Machine-learned estimates follow: all values approximate what the named method would give, and none is a calculation or measurement. Some random noise has been added.

For the F_i defect and a substitutional Cd atom on neighbouring sites in germanium, we find the surrogate HSE06 binding energy (energy released when two neutral defects form a neutral pair) to be about 1.2 eV.
Turning to silicon with an interstitial Sc atom sitting right next to a substitutional In atom, the surrogate HSE06 association energy (energy released on pairing, with all species neutral) amounts to 2.2 eV.
Here the total binding energy (fully separated minus clustered, neutral charge states throughout) for a vacancy with one Bi and two Be on neighbouring lattice sites in germanium is given by surrogate HSE06 as 3.34 eV.
Using surrogate HSE06, we find that the trapping energy (energy released when the neutral cluster binds one more neutral interstitial) for a vacancy decorated with two Se on adjacent substitutional sites in Si (Fd-3m) with interstitial Nb attached is about 1.90 eV.
Next is a vacant site bordered by one Be and three Te in substitutional positions in Si (remark: all defects neutral), where surrogate HSE06 puts the total cluster binding energy at 10.40 eV.
Estimated attachment energy (one extra neutral interstitial joining a neutral cluster, positive if bound) for a vacancy whose nearest neighbours include one Se in silicon with the vanadium interstitial attached (surrogate HSE06): about 3.2 eV.
Checked the surrogate HSE06 neutral binding energy (referenced to the two isolated neutral defects, positive if pairing is favoured) for the Re-on-Si substitution and a single S atom replacing Si side by side in SiGe, ordered as zinc blende (the real alloy is random) and got 1.85 eV.
Modelling a pair of adjacent defects in Si comprising interstitial W and a substitutional Cd atom with surrogate HSE06, one finds that the binding energy (drop in energy from two distant neutral defects to one neutral pair) is 2.2 eV.
Surrogate HSE06 puts the binding energy (energy released when two neutral defects form a neutral pair) for interstitial Hf directly beside a single Zr atom replacing Si in SiGe, ordered as zinc blende (the real alloy is random) at about 1.87 eV.
